Estimates from a network trained on simulations for real and hypothetical materials

When In2SeS (P3m1) is calculated with ML-HSE06, the electronic permittivity is 6.5.
When AcZrAsO$_6$ (Pna2$_1$) is calculated with ML-PBE0, the electronic permittivity is 3.8.
When Ba$_6$Sr$_3$Yb$_4$Eu$_2$O$_{18}$ (P2$_1$) is calculated with ML-HSE06, the electronic permittivity is 3.6.
We ran ML-HSE06 on Cu$_2$NiO$_4$ (copper nickel oxide) (Pnma) and found that its electronic permittivity is 11.
When InF$_3$ (indium fluoride) (Cmcm) is calculated with ML-r2SCAN, the electronic permittivity by r2SCAN is 2.1.
We ran ML-r2SCAN on CaCdGe$_2$P$_4$ (I$\bar{4}$) and found that its electronic permittivity by r2SCAN is 10.
We ran ML-r2SCAN on K$_2$CaGe$_3$P$_4$ (P$\bar{1}$) and found that its electronic permittivity by r2SCAN is 7.2.
We ran ML-r2SCAN on NaYSi$_2$O$_6$ (C2/c) and found that its electronic permittivity by r2SCAN is 2.8.
We ran ML-r2SCAN+U and HSE06 on ordered Na$_{0.25}$Li$_{0.75}$MnF$_5$ (Cc) and found that its electronic permittivity is 2.4.
When TlFe(BO$_3$)(NO$_3$) (R3) is calculated with ML-r2SCAN+U+rVV10 and HSE06, the electronic permittivity is 3.6.
When Sr$_3$LuRhO$_6$ (strontium lutetium rhodium oxide) (R$\bar{3}$c) is calculated with ML-r2SCAN, the electronic permittivity is 4.4.
When CsHoSiS$_4$ (Fmm2) is calculated with ML-r2SCANh, the electronic permittivity is 4.1.